Task: estimate the ML-r2SCAN+rVV10 result for rhombohedral SnCr2Tl2Na2Se9 (R-3m).
Answer: ZPVE 25.2 meV per atom

Task: estimate the ML-r2SCAN+rVV10 result for rhombohedral CuB2N2H11 (R-3).
Answer: ZPVE 209 meV per atom